Learned estimates of DFT results for possibly hypothetical materials (not calculations).

vanadium monoboride (010) (Cmcm) deposited on bismuth oxysulfide (110) (Pnnm), lattice match 2
functional: ML-r²SCAN+rVV10
remark: this method failed a lab check
work of separation: 2.7 J/m²

calcium carbonate (10-14) (R-3c) deposited on germanium(100) (Fd-3m), lattice match 3
functional: ML-r²SCAN+rVV10
remark: this method failed a lab check
work of separation: 0.6 J/m²

CoPt(001) (P4/mmm) deposited on Pd₇Se₂(001) (P2₁/c)
functional: ML-r²SCAN+rVV10
remark: this method failed a lab check
work of separation: 3.5 J/m²

Fm-3m ScS(100) on Pmmn Ag3Sn(021)
functional: ML-r²SCAN+rVV10
remark: this method failed a lab check
work of separation: 1.1 J/m²